compound, theory, remark, static relative permittivity
"amorphous Zr–W–O (15.6 at.% Zr, 13.3 at.% W and 71.1 at.% O)", ML-DFT-r2SCAN, a learned potential made the glass, 15.2
"amorphous Al–La–O–N (23.1 at.% Al, 19.7 at.% La, 42.9 at.% O and 14.3 at.% N)", ML-DFT-r2SCAN, a learned potential made the glass, 18.1
a-Y-Al-Hf-O (cation ratio Y:Al:Hf = 88:7:5), ML-DFT-r2SCAN, a learned potential made the glass, 18.0
amorphous Sb61Zn25In14 oxide, ML-DFT-r2SCAN, a learned potential made the glass, 14.8
amorphous InGeSiTe (atomic ratio In:Ge:Si:Te = 15:15:35:35), ML-DFT-r2SCAN, a learned potential made the glass, 22.4
amorphous Li57Y43 oxynitride with 24% N, ML-DFT-r2SCAN, a learned potential made the glass, 15.6
"amorphous Si–Sn–B–Ga–O (18.8 at.% Si, 7.3 at.% Sn, 4.5 at.% B, 4.2 at.% Ga and 65.2 at.% O)", ML-DFT-r2SCAN, a learned potential made the glass, 5.93
"amorphous Hf–Y–Si–La–O (18.6 at.% Hf, 6.7 at.% Y, 6 at.% Si, 3.9 at.% La and 64.9 at.% O)", ML-DFT-r2SCAN, a learned potential made the glass, 16.8
amorphous As79Ga12Hf9 oxide, ML-DFT-r2SCAN, a learned potential made the glass, 8.9
amorphous Mg92Al8 oxynitride with 50% N, ML-DFT-r2SCAN, a learned potential made the glass, 11.3
amorphous Zn38.7Ga9.1O52.3, ML-DFT-r2SCAN, a learned potential made the glass, 12.0
"amorphous Hf–Zn–Sc–O (19.5 at.% Hf, 18.3 at.% Zn, 2 at.% Sc and 60.2 at.% O)", ML-DFT-r2SCAN, a learned potential made the glass, 17.3